Surrogate-model predictions for possibly hypothetical materials (not simulated directly).

RhAg6 (space group Ccce), (111) surface; ML-GGA-PBEsol; work function: 4.55 eV
amorphous Si56Sc44 oxynitride with 32% N; ML-r²SCAN (remark: a learned potential made the glass); predicted bandgap energy with band tails included: 3.18 eV
La3CuS5 (space group P6_3/mcm), (0001) surface, from the bulk band edges; ML-r2SCAN+rVV10; VBM depth below vacuum: 5.04 eV
MgHgZn2Te4 (space group I-42m); ML-r2SCAN and r2SCAN+rVV10; total (electronic + ionic) dielectric constant: 11.3
a-(Nb₂O₅)₀.₄₇₇(TiO₂)₀.₃₁₈(SiO₂)₀.₁₆₇(Ta₂O₅)₀.₀₃₈; ML-r²SCAN (remark: a learned potential made the glass); static relative permittivity εr: 21.0
Sn2P2Po6 (space group Pc); ML-r2SCAN+rVV10; bulk modulus B: 25.4 GPa
Pb2BiAlS5 (space group Cmc2_1), sulfur antisite on the lead site; ML-r2SCAN with HSE06 band edges (remark: further charges may be stable); trap level Et − Ev (1+/0): 0.45 eV
amorphous Si38Zr37Y25 oxynitride with 12% N; ML-r2SCAN+rVV10 (remark: a learned potential made the glass); ΔE_form: -3.20 eV per atom
AlN(0001) contacted by InBi; ML-r²SCAN; interfacial energy γ: 1.94 J/m²
Zr6Co16Ge7 (space group Fm-3m), (211) surface; ML-r²SCAN; E_surf: 2.21 J/m²
Ge/Zn0.875Cd0.125S0.1875Se0.8125 on Si0.375Ge0.625(001); ML-HSE06 + spin-orbit coupling (remark: this method failed a lab check); CBO (Zn0.875Cd0.125S0.1875Se0.8125 − Ge): -0.07 eV
Zn4Cd8Hg3Te15 (space group Cc), (010) surface; ML-r²SCAN; VBM depth below vacuum: 5.40 eV
HgTi3N2 (space group P-3); ML-r²SCAN; resistivity ρ at 300 K: 41.2 μΩ·cm
La4GeAs2O (space group P2/m), (501) surface; ML-r²SCAN; work function: 3.21 eV
amorphous Sn₁₅.₄Zn₁₂.₆Ga₁₁.₄O₆₀.₆; ML-r2SCAN+rVV10 (remark: a learned potential made the glass); Young's modulus E: 117 GPa
melt-quenched amorphous Ta0.43Hf0.32Mg0.25O1.96; ML-r²SCAN (remark: a learned potential made the glass); static relative permittivity εr: 17.3
melt-quenched amorphous Y0.47Hf0.35Zr0.18O1.77; ML-r2SCAN with HSE06's shift (remark: a learned potential made the glass; this method failed a lab check); predicted E_Tauc: 5.36 eV
Na2Ge2Se5 (space group Pna2_1); ML-r2SCAN+rVV10; predicted band-gap energy: 1.99 eV
Y6Ni2Ag (space group Immm); ML-r2SCAN, quasi-harmonic to first order; mean linear thermal expansion coefficient at 300 K from r2SCAN: 11.9 ×10⁻⁶ K⁻¹
Pt2O3(CN2) (space group R32); ML-HSE; predicted band-gap energy: 2.49 eV
AlGaAs (Al fraction 0.375)/Ge heterojunction on ZnSe(001); ML-HSE06 + spin-orbit coupling (remark: this method failed a lab check); VBO (Al0.375Ga0.625As − Ge): -0.85 eV
bilayer CoC4H2O4(H2O)2; ML-r2SCAN+rVV10 (remark: this method failed a lab check); work of adhesion: 0.524 J/m²
Bi2Sn3Ba3 (space group Pm-3m), (310) surface; ML-r2SCAN+rVV10; E_surf: 0.51 J/m²
Sr5(NbO4)3F (space group P63/m), Sr migration by the vacancy mechanism, charge: 2, path: the easiest; ML-r2SCAN on a learned potential's paths; activation barrier for hopping: 1.29 eV
CaCoN (space group P4_2/mmc); ML-r2SCAN+U (remark: without LO-TO splitting); highest phonon wavenumber at q = 0 (without LO–TO splitting): 796 cm^-1
PdSe(110) grown on SrWO4(001); ML-r2SCAN+rVV10 (remark: this method failed a lab check); interfacial work of separation: 0.35 J/m²
amorphous Si46N43Na11 at 2.603 g/cm³; ML-r²SCAN (remark: a learned potential made the glass); static relative permittivity εr: 9.7
SmAg2Ge2 (space group I4/mmm), (103) surface; an ML model of the study of adsorption in HSE06+D4 (starting from r2SCAN's structures); H adsorption energy (HSE06+D4): -0.10 eV
Rb2LiAsS4 (space group P-1); ML-r2SCAN+rVV10 (remark: without LO-TO splitting); highest phonon wavenumber at q = 0 (without LO–TO splitting): 467 cm^-1
W3TeO12 (space group P1); ML-r²SCAN; total (electronic + ionic) dielectric constant: 50.2
4H-SiC(0001) contacted by VPt; ML-r²SCAN; interfacial energy γ: 1.28 J/m²
ScPd2Ga on SiGe(110); ML-r2SCAN with HSE06 band edges (remark: this method failed a lab check); ΦBn: 0.60 eV